Machine-learning estimates for possibly hypothetical materials.

We ran ML-DFT (r2SCAN) on Zn3InAgB2S8 [P-1] and found that its static dielectric constant ε_0 is 9.2.

When BeTi(BO3)2 [R-3] is calculated with ML-r2SCAN+U, with HSE06's ε∞, the static dielectric constant ε_0 is 16.5.